Machine-learning estimates, not calculations

When Sr on Si's site next to interstitial F in α-quartz SiO2 is calculated with ML-predicted HSE06, the binding energy (positive if they attract) (Fermi level at mid-gap) is -0.12 eV.
When a Bi atom occupying a Si site next to a F_i interstitial in 4H-SiC [P63mc] is calculated with ML-estimated HSE06 (remark: shallow levels aren't counted), the transition level below conduction band (+2/0) is 2.77 eV.
We ran ML-estimated HSE06 on the nearest-neighbour configuration of P on the Hf sublattice and Al substituting for Hf in monoclinic HfO2 (remark: shallow levels aren't counted) and found that its transition level above valence band (-2/-4) is 5.24 eV.
When Fe in place of one Ga atom paired with Ti in place of one Ga atom in α-GaN is calculated with surrogate HSE06 (remark: shallow levels aren't counted), the +1/0 ionization level above the VBM is 2.11 eV.
We ran surrogate r2SCAN on carbon migration by the interstitial mechanism in Al2O3 [C2/m] (θ-phase, charge 0) and found that its kinetic barrier to long-range diffusion is 1.53 eV.
When interstitial Sr atoms [+2] in AlN [P63mc] (wurtzite) is calculated with ML-HSE06, the migration enthalpy is 1.27 eV.
We ran ML-HSE06 on the nearest-neighbour pair of the Mo_Ga substitutional defect and Ti on the Ga sublattice in β-Ga2O3 (remark: shallow levels aren't counted) and found that its +3/+2 thermodynamic level (from VBM) is 1.69 eV.
We ran ML-predicted HSE06 on Pd on Ge's site next to Zn on Ge's site in SiGe, ordered as zinc blende (the real alloy is random) and found that its complex binding energy for total charge -2 is 0.21 eV.